Approximate values from a learned model for known or invented materials (not simulated directly)

At the ML-r2SCAN+rVV10 level, ML WS₂ supported on Os(10-10) shows an unrelaxed W_sep of 1.58 J/m².
According to ML-r2SCAN+rVV10, monolayer SnS on Hf(0001) has an unrelaxed W_sep of 4.50 J/m².
At the ML-r2SCAN+rVV10 level, ML WSSe (Se side down) supported on Rh(100) shows an unrelaxed W_sep of 1.38 J/m².
At the ML-r2SCAN+rVV10 level, monolayer WS2 on Cd(0001) shows an unrelaxed W_sep of 0.44 J/m².
According to ML-r2SCAN+rVV10, ML PtTe₂ supported on TiS₂ has an unrelaxed W_sep of 0.31 J/m².
According to ML-r2SCAN+rVV10, ML h-BN supported on TiC(100) has an unrelaxed W_sep of 0.40 J/m².
According to ML-r2SCAN+rVV10, ML phosphorene supported on Bi(0001) has an unrelaxed W_sep of 0.36 J/m².
According to ML-r2SCAN+rVV10, ML ZrSe₃ supported on Ta₂Se has an unrelaxed W_sep of 0.53 J/m².
According to ML-r2SCAN+rVV10, ML BiOBr supported on Bi(01-12) has an unrelaxed W_sep of 0.25 J/m².
At the ML-r2SCAN+rVV10 level, monolayer MoSSe (Se side down) on As(01-12) shows an unrelaxed W_sep of 0.38 J/m².
According to ML-r2SCAN+rVV10, monolayer HfSe2 on ZrC(100) has an unrelaxed W_sep of 0.69 J/m².
According to ML-r2SCAN+rVV10, ML α-In₂Se₃ (octahedral In down) supported on NiAl(110) has an unrelaxed W_sep of 2.31 J/m².
According to ML-r2SCAN+rVV10, ML SnSe supported on Os(10-10) has an unrelaxed W_sep of 3.29 J/m².
According to ML-r2SCAN+rVV10, monolayer SnSe2 on Ir(111) has an unrelaxed W_sep of 2.80 J/m².
According to ML-r2SCAN+rVV10, ML PdS₂ supported on ZrSiSe has an unrelaxed W_sep of 0.28 J/m².
At the ML-r2SCAN+rVV10 level, ML WSSe (Se side down) supported on Al(100) shows an unrelaxed W_sep of 0.37 J/m².
At the ML-r2SCAN+rVV10 level, ML BiOCl supported on Al(110) shows an unrelaxed W_sep of 0.34 J/m².
According to ML-r2SCAN+rVV10, ML MoSSe (Se side down) supported on NiTe₂ has an unrelaxed W_sep of 0.30 J/m².
According to ML-r2SCAN+rVV10, ML MoTe₂ supported on Re(10-10) has an unrelaxed W_sep of 1.61 J/m².
At the ML-r2SCAN+rVV10 level, ML PtS₂ supported on Ru(11-20) shows an unrelaxed W_sep of 4.72 J/m².
According to ML-r2SCAN+rVV10, ML WS₂ supported on In(101) has an unrelaxed W_sep of 0.40 J/m².
According to ML-r2SCAN+rVV10, ML WSi₂N₄ supported on Cu(111) has an unrelaxed W_sep of 0.45 J/m².
According to ML-r2SCAN+rVV10, ML SnS supported on VN(100) has an unrelaxed W_sep of 0.66 J/m².
According to ML-r2SCAN+rVV10, ML BiOI supported on Sn(101) has an unrelaxed W_sep of 0.27 J/m².
At the ML-r2SCAN+rVV10 level, ML WSi₂N₄ supported on Ta(111) shows an unrelaxed W_sep of 0.53 J/m².
At the ML-r2SCAN+rVV10 level, ML phosphorene supported on Cu(111) shows an unrelaxed W_sep of 1.49 J/m².
At the ML-r2SCAN+rVV10 level, ML antimonene supported on TiSe₂ shows an unrelaxed W_sep of 0.26 J/m².
According to ML-r2SCAN+rVV10, ML WSSe (Se side down) supported on Mg(0001) has an unrelaxed W_sep of 0.38 J/m².
According to ML-r2SCAN+rVV10, ML WSSe (Se side down) supported on CoSi₂(110) has an unrelaxed W_sep of 0.45 J/m².
According to ML-r2SCAN+rVV10, monolayer GeSe on Sb(01-12) has an unrelaxed W_sep of 0.43 J/m².
According to ML-r2SCAN+rVV10, ML PtSe₂ supported on Td-MoTe₂ has an unrelaxed W_sep of 0.28 J/m².
According to ML-r2SCAN+rVV10, ML PtTe₂ supported on IrTe₂ has an unrelaxed W_sep of 0.53 J/m².